Task: estimate the ML-r2SCAN+rVV10 result for Au2HfTe3 (space group #12).
Answer: incompressibility 47 GPa